Estimated by a model fitted to DFT

According to estimated HSE06, a pair made of antisite arsenic on the gallium sublattice and a chlorine dopant on an arsenic site in zinc blende GaAs in F-43m has an E_b (> 0 is attractive) for As_Ga^0 + Cl_As^+1 -> (As_Ga-Cl_As)^+1 of 1.37 eV. At the ML-estimated HSE06 level, a pair made of a lithium dopant on a hafnium site and a zirconium dopant on a hafnium site in monoclinic HfO2 shows an E_b (> 0 is attractive) for neutral pair from neutral constituents of 0.06 eV. At the ML-estimated r2SCAN level, Ge migration by the vacancy mechanism in Ir in Fm-3m (fcc, on Ir's site, paired with a vacancy of Ir) shows a migration barrier of 2.07 eV. According to ML-estimated HSE06, a pair made of a chlorine dopant on an oxygen site and a silicon dopant on an aluminum site in theta-Al2O3 has an E_b (> 0 is attractive) for Fermi level at the conduction band minimum of 1.09 eV. At the ML-predicted HSE06 level, Zn on Ga's site next to interstitial O in beta-Ga2O3 in C2/m shows an E_b (> 0 is attractive) for Zn_Ga^+1 + O_i^+1 -> (Zn_Ga-O_i)^+2 of 0.43 eV. At the ML-predicted HSE06 level, Al on Ge's site next to interstitial Mn in zinc-blende SiGe in F-43m (an ordered alloy) (remark: shallow levels aren't counted) shows a (+1/0) thermodynamic transition level above the valence band edge of 0.58 eV. According to surrogate HSE06, a pair made of a manganese dopant on a gallium site and a manganese interstitial defect in InGaZnO4 in P2/m (atomically ordered alloy) has an E_b (> 0 is attractive) for Mn_Ga^0 + Mn_i^+2 -> (Mn_Ga-Mn_i)^+2 of 0.51 eV. At the estimated HSE06 level, W_i migration in ZnTe in F-43m (zinc-blende, doubly positive) shows a migration barrier of 1.3 eV. According to surrogate HSE06, a pair made of a substitutional silver impurity and an iron interstitial defect in Si-I has an E_b (> 0 is attractive) for Ag_Si^-1 + Fe_i^0 -> (Ag_Si-Fe_i)^-1 of 1.15 eV. At the estimated r2SCAN level, Si migration by the interstitial mechanism in WS2 in P63/mmc (bulk 2H, charge +2) shows a migration barrier of 1.32 eV. At the surrogate r2SCAN level, P_i migration in SiC in F-43m (3C, net charge 0) shows a migration barrier of 1.54 eV. According to ML-predicted r2SCAN, C_i migration in Y3Al5O12 in Ia-3d (garnet, doubly negative) has a migration barrier of 1.3 eV.